{"formula": "Mn3Zn4In2Se10", "sg": "R3m, No. 160", "xc": "ML-r2SCAN+rVV10", "remark": "without LO-TO splitting", "ω_max(Γ) [1/cm]": 262}
{"formula": "C10H20MgO12", "sg": "P-1, No. 2", "xc": "ML-HSE06", "remark": "without LO-TO splitting", "ω_max(Γ) [1/cm]": 3594}
{"formula": "TlYSiO4", "sg": "Pnma, No. 62", "xc": "ML-r2SCAN", "remark": "without LO-TO splitting", "ω_max(Γ) [1/cm]": 1005}
{"formula": "YVSe2O2", "sg": "P-1, No. 2", "xc": "ML-r2SCAN+rVV10", "remark": "without LO-TO splitting", "ω_max(Γ) [1/cm]": 772}